Surrogate-model predictions

Task: estimate the ML-estimated HSE06 result for Mg on Si's site next to interstitial N in 4H-SiC (P63mc).
Answer: E_bind for (Mg_Si–N_i)⁰ from Mg_Si⁻ + N_i⁺ (> 0 is attractive) 2.12 eV

Task: estimate the surrogate HSE06 result for the Te-Cu pair (Te_As–Cu_i) in zinc-blende gallium(III) arsenide (F-43m).
Answer: E_bind for (Te_As–Cu_i)⁰ from Te_As⁺ + Cu_i⁻ (> 0 is attractive) 0.54 eV

Task: estimate the ML-HSE06 result for the Nb-Zn pair (NbSi–ZnSi) in α-quartz silicon dioxide.
Answer: E_bind for E_F at midgap (> 0 is attractive) 2.39 eV

Q: What does ML-estimated HSE06 give for the Al-Ti pair (AlC–TiC) in carbon (Fd-3m) (remark: shallow levels aren't counted)?
A: The (+/0) donor level above the valence band is 1.48 eV.

Task: estimate the ML-HSE06 result for Se on O's site next to Zr on Ga's site in beta-Ga2O3 (C2/m) (remark: shallow levels aren't counted).
Answer: (5+/3+) transition level above the valence band 0.48 eV

Q: What does surrogate HSE06 give for the Mg-vacancy pair (MgGa–VGa) in hexagonal gallium(III) nitride?
A: The E_bind for (Mg_Ga–V_Ga)⁻ from Mg_Ga⁻ + V_Ga⁰ (> 0 is attractive) is 0.03 eV.

Q: What does estimated HSE06 give for the F-In pair (FTe–InCd) in zinc-blende cadmium telluride (F-43m)?
A: The E_bind for (F_Te–In_Cd)²⁺ from F_Te⁺ + In_Cd⁺ (> 0 is attractive) is -0.17 eV.

Q: What does surrogate HSE06 give for the Y-Zn pair (YSn–ZnSn) in alpha-stannous oxide (remark: shallow levels aren't counted)?
A: The (+/0) donor level above the valence band is 0.15 eV.